{"compound": "amorphous iron-cobalt-tantalum alloy (66 at.% Fe, 26 at.% Co and 8 at.% Ta)", "method": "ML-r²SCAN", "remark": "a learned potential made the glass; the modulus is about 15% above a fully relaxed glass's", "E [GPa]": 158}
{"compound": "amorphous Mg50Si36Ti14 oxide", "method": "ML-r²SCAN+rVV10", "remark": "a learned potential made the glass", "E [GPa]": 104}
{"compound": "a-Hf31.6Al2O66.3", "method": "ML-r²SCAN+rVV10", "remark": "a learned potential made the glass", "E [GPa]": 153}
{"compound": "amorphous arsenic-tellurium-selenium (3 at.% As, 82 at.% Te and 15 at.% Se)", "method": "ML-r²SCAN+rVV10", "remark": "a learned potential made the glass", "E [GPa]": 18.2}
{"compound": "amorphous phosphorus-selenium-sulfur (29 at.% P, 52 at.% Se and 19 at.% S)", "method": "ML-r²SCAN+rVV10", "remark": "a learned potential made the glass", "E [GPa]": 13.4}
{"compound": "a-Ta12.7Nb9.9Y8.4O69", "method": "ML-r²SCAN+rVV10", "remark": "a learned potential made the glass", "E [GPa]": 89}
{"compound": "amorphous N81P19 oxide", "method": "ML-r²SCAN+rVV10", "remark": "a learned potential made the glass", "E [GPa]": 39.9}
{"compound": "amorphous W52Mo44N4", "method": "ML-r²SCAN", "remark": "a learned potential made the glass; the modulus is about 15% above a fully relaxed glass's", "E [GPa]": 206}
{"compound": "amorphous In74Sn9Ga10Zn7 oxide", "method": "ML-r²SCAN+rVV10", "remark": "a learned potential made the glass", "E [GPa]": 111}
{"compound": "a-Si25.4Sr17.1Ca1.3O29.7N26.4", "method": "ML-r²SCAN+rVV10", "remark": "a learned potential made the glass", "E [GPa]": 92}
{"compound": "amorphous P49Bi22La15Zr14 oxide", "method": "ML-r²SCAN+rVV10", "remark": "a learned potential made the glass", "E [GPa]": 57}
{"compound": "amorphous Sb3S49Te48", "method": "ML-r²SCAN+rVV10", "remark": "a learned potential made the glass", "E [GPa]": 16.5}